Output of a DFT surrogate for materials that may not exist (not simulated directly).

Ba2AgO3(110) surface [Immm, No. 71]
functional: ML-r2SCAN+rVV10
surface formation energy: 0.79 J m-2